ML-r²SCAN predicts that crystalline AlWC$_{2}$ deposited on a-ZrO$_{2}$ (remark: a learned potential made the glass; this method failed a lab check) has an eWF of 4.28 eV.
ML-r²SCAN predicts that La$_{3}$Al deposited on a-SiO$_{2}$ (remark: a learned potential made the glass; this method failed a lab check) has an eWF of 3.14 eV.
ML-r²SCAN predicts that crystalline NbRu deposited on a-HfO$_{2}$ (remark: a learned potential made the glass; this method failed a lab check) has an eWF of 4.07 eV.
ML-r²SCAN predicts that largely disordered LuTi deposited on a-Al$_{2}$O$_{3}$ (remark: a learned potential made the glass; this method failed a lab check) has an eWF of 3.29 eV.
ML-r²SCAN predicts that crystalline HfN on amorphous ZrO2 with 4.5 O/nm² between them (remark: a learned potential made the glass; this method failed a lab check) has an eWF of 3.67 eV.
ML-r²SCAN gives In$_{3}$Be deposited on a-HfO$_{2}$ (remark: a learned potential made the glass; this method failed a lab check) an eWF of 3.76 eV.
ML-r²SCAN predicts that crystalline HfIrAl$_{2}$ deposited on a-Al$_{2}$O$_{3}$ (remark: a learned potential made the glass; this method failed a lab check) has an eWF of 3.81 eV.
ML-r²SCAN predicts that AlHf deposited on a-SiO$_{2}$ (remark: a learned potential made the glass; this method failed a lab check) has an eWF of 3.92 eV.
ML-r²SCAN gives Bi$_{3}$Pd deposited on a-ZrO$_{2}$ (remark: a learned potential made the glass; this method failed a lab check) an eWF of 4.35 eV.
ML-r²SCAN predicts that Ca$_{3}$Tl deposited on a-Al$_{2}$O$_{3}$ (remark: a learned potential made the glass; this method failed a lab check) has an eWF of 3.25 eV.
ML-r²SCAN predicts that crystalline Ti$_{3}$Pt deposited on a-Al$_{2}$O$_{3}$, with 2 interfacial O atoms per nm² (remark: a learned potential made the glass; this method failed a lab check) has an eWF of 3.87 eV.
ML-r²SCAN predicts that PbTi on amorphous Al2O3 with 2 O/nm² between them (remark: a learned potential made the glass; this method failed a lab check) has an eWF of 4.05 eV.
ML-r²SCAN gives crystalline molybdenum monocarbide deposited on a-SiO$_{2}$ (remark: a learned potential made the glass; this method failed a lab check) an eWF of 4.18 eV.
ML-r²SCAN gives Ag$_{3}$Lu deposited on a-ZrO$_{2}$ (remark: a learned potential made the glass; this method failed a lab check) an eWF of 3.67 eV.
ML-r²SCAN gives RuTa$_{3}$ deposited on a-Al$_{2}$O$_{3}$, with 2 interfacial O atoms per nm² (remark: a learned potential made the glass; this method failed a lab check) an eWF of 4.05 eV.
ML-r²SCAN gives largely disordered CaPt deposited on a-HfO$_{2}$ (remark: a learned potential made the glass; this method failed a lab check) an eWF of 3.49 eV.
ML-r²SCAN predicts that crystalline ReNb deposited on a-Al$_{2}$O$_{3}$, with 7 interfacial O atoms per nm² (remark: a learned potential made the glass; this method failed a lab check) has an eWF of 4.62 eV.
ML-r²SCAN gives crystalline TaWN$_{2}$ deposited on a-ZrO$_{2}$ (remark: a learned potential made the glass; this method failed a lab check) an eWF of 4.40 eV.
ML-r²SCAN gives crystalline Os$_{3}$TaC$_{4}$ deposited on a-HfSiO$_{4}$, with 4.5 interfacial O atoms per nm² (remark: a learned potential made the glass; this method failed a lab check) an eWF of 4.90 eV.
ML-r²SCAN gives crystalline NbTaC$_{2}$ deposited on a-ZrO$_{2}$ (remark: a learned potential made the glass; this method failed a lab check) an eWF of 3.95 eV.
ML-r²SCAN predicts that crystalline PtC on amorphous ZrO2 (remark: a learned potential made the glass; this method failed a lab check) has an eWF of 4.56 eV.
ML-r²SCAN gives crystalline HfAuC2 on amorphous HfO2 with 4.5 O/nm² between them (remark: a learned potential made the glass; this method failed a lab check) an eWF of 4.01 eV.
ML-r²SCAN predicts that crystalline yttrium deposited on a-ZrO$_{2}$ (remark: a learned potential made the glass; this method failed a lab check) has an eWF of 3.51 eV.
ML-r²SCAN gives crystalline gallium deposited on a-Al$_{2}$O$_{3}$, with 7 interfacial O atoms per nm² (remark: a learned potential made the glass; this method failed a lab check) an eWF of 4.75 eV.